Estimated by a model fitted to DFT

N on Si's site next to interstitial vanadium (V, which isn't a vacancy) in diamond cubic Si in Fd-3m was studied in estimated DFT-HSE06 (remark: shallow levels aren't counted), where its E(0/+) - E_VBM equals 0.54 eV.

The nearest-neighbour pair of Ba occupying one Hf site and one I atom in place of a host O atom in m-HfO2 was studied in ML-predicted HSE06 (remark: shallow levels aren't counted), where its E(+1/-1) − E_VBM equals 1.93 eV.

A single Cd atom replacing Sn adjacent to one Ba atom in place of a host Sn atom in alpha-SnO in P4/nmm was studied in ML-HSE06 (remark: shallow levels aren't counted), where its transition level below conduction band (0/-2) equals 0.14 eV.

Within estimated HSE06, a vacant Si site beside a Sn_Si substitution in β-Si3N4 in P63/m (remark: shallow levels aren't counted) is found to have a -1/-2 thermodynamic level below the CBM of 4.02 eV.